According to ML-r2SCAN, the (041) surface of Mg5Ta2CdSnO12 (space group Cmmm) has a surface energy σ of 0.78 J m⁻². At the ML-r²SCAN with HSE06's shift level, As-Se-Te-S glass (23 at.% Se, 21 at.% Te and 19 at.% S, balance As) (remark: a learned potential made the glass; this method failed a lab check) shows an estimated Tauc optical gap of 1.18 eV. At the ML-r²SCAN+rVV10 with HSE06 band edges level, HfO₂(111) [Fm3̄m] covered by HfO₂(100) [Pca2₁] shows a VBM of the film relative to the substrate of -0.49 eV. According to ML-r2SCAN, Nb₄AlC₂O (space group P6̄m2) has a compression modulus of 217 GPa. At the ML-r2SCAN level, Nb3V3RhW (space group P3m1) (remark: without LO-TO splitting) shows a maximum zone-center phonon frequency (no LO-TO splitting) of 330 1/cm. According to ML-r²SCAN with HSE06 band edges, the MgEr/O-terminated diamond(110) interface (remark: this method failed a lab check; 4f levels left out) has a barrier height ΦBn of 3.78 eV. According to ML-r2SCAN, the CrPt–amorphous ZrO₂ interface, with 7 interfacial O atoms per nm² (remark: a learned potential made the glass) has a work of adhesion Wad for rigid separation of 2.89 J m⁻². According to ML-r2SCAN, gold containing dissolved indium at 750 kelvin has a segregation free energy at grain boundaries (ΔF_seg) of -0.24 eV.